Learned estimates of DFT results for real and hypothetical materials (not calculations):

When Hf₅In₄Ti (space group P4/mmm, No. 123) is calculated with ML-r²SCAN, the CIELAB lightness is 75.

When CsRb₂PSe₄ (space group I4̄2m, No. 121) is calculated with ML-r²SCAN+rVV10 shifted to the HSE06 gap, the 589 nm refractive index is 2.1.